These calculated values have been blurred a little, so none is exact

Q: What does approximate HSE06 hybrid DFT give for C on O's site next to a vacancy of O in HfO2 in Pca21?
A: The binding energy (positive if they attract) (C_O(0) + v_O(+2) → C_O–v_O(+2)) is 1.43 eV.